Surrogate-model predictions

| Formula | Space group | Case | Functional | Result |
|---|---|---|---|---|
| litharge-type SnO | - | Cr_int with charge +2 | ML-r2SCAN | energy barrier for diffusion (excluding formation) 0.73 eV |
| Cu2O | Pn-3m | S migration by the interstitial mechanism, cuprite, charge -2 | surrogate HSE06 | migration enthalpy 0.78 eV |